Calculated results with some random noise added

Calculations on the (H_{i} + H_{i}) complex in rhombohedral perovskite LAO with approximate HSE06 yield an Ec − ε(+2/0) of 1.65 eV.